ML-r2SCAN gives V3Pd4Si in I4/mmm a shear modulus G of 75 GPa.
ML-r2SCAN predicts that RuLaS in P2₁/c has a shear modulus G of 38.2 GPa.
ML-r2SCAN+rVV10 gives HfSn₃Ge₆Se₃S₈ in Pnma a shear modulus G of 18.3 GPa.
ML-r2SCAN gives SrInPt₂Ga₂ in P3̄m1 a shear modulus G of 34.6 GPa.
ML-r2SCAN gives Mg₂Sc₅Sn₃P₃Pd₄ in C2 a shear modulus G of 48.5 GPa.
ML-r2SCAN gives K₄Pt₃Bi₂ in P6̄2m a shear modulus G of 13.1 GPa.
ML-r2SCAN predicts that CrMnSi in P-62m has a shear modulus G of 87 GPa.
ML-r2SCAN predicts that Mg₄Cu₃Ni₂Te₃O₁₈ in P1 has a shear modulus G of 66 GPa.
ML-r2SCAN gives Mg2MnFe3Hg4 in Pm-3n a shear modulus G of 29.4 GPa.
ML-r2SCAN gives Fr₂CaCl₄ in I4/mmm a shear modulus G of 8.5 GPa.
ML-r2SCAN predicts that RbNa₂Be₂₂Mo in Pmm2 has a shear modulus G of 51 GPa.
ML-r2SCAN gives HfCoBN in P-1 a shear modulus G of 143 GPa.
ML-r2SCAN predicts that BaLaRh2Sb2 in P-3m1 has a shear modulus G of 25.0 GPa.
ML-r2SCAN gives Sr₃Ca₂Au₉ in R3̄m a shear modulus G of 17.1 GPa.
ML-r2SCAN gives defect chalcopyrite ZnAl₂Te₄ a shear modulus G of 21.8 GPa.
ML-r2SCAN+rVV10 predicts that Ca₄AsCl₅ in C2/m has a shear modulus G of 16.2 GPa.
ML-r2SCAN+rVV10 predicts that Pb₂LaGaTe₄ in P2/m has a shear modulus G of 22.1 GPa.
ML-r2SCAN predicts that LaZnGe in Cmm2 has a shear modulus G of 51 GPa.
ML-r2SCAN+U+rVV10 gives Mg(H₂PO₄)₂ in C2/c a shear modulus G of 31.0 GPa.
ML-r2SCAN+U+rVV10 gives ZnRe₂O₈ in P1̄ a shear modulus G of 15.7 GPa.
ML-r2SCAN predicts that BaNi2N4 in Cmmm has a shear modulus G of 35.3 GPa.
ML-r2SCAN predicts that Co3Fe2Te4 in P42/m has a shear modulus G of 18.2 GPa.
ML-r2SCAN+rVV10 gives SrZnGa3 in I4mm a shear modulus G of 40.1 GPa.
ML-r2SCAN predicts that Y₂Au₄InGe₃ in P4̄m2 has a shear modulus G of 23.9 GPa.